Machine-learning estimates, not calculations

With ML-predicted r2SCAN+rVV10, we obtain for Fe(110) in contact with Al-terminated Ti2AlN(0001) (remark: this method has passed no lab check, and failed one on pairs that react) a reversible work per unit area to separate the interface into two free surfaces of 3.92 J m⁻².

Calculations on C2/m Gd3BiO3(001) on Fdd2 Au2O3(100) with ML-predicted r2SCAN+rVV10 yield a work per unit area to separate the interface into two free surfaces of 4.52 J m⁻².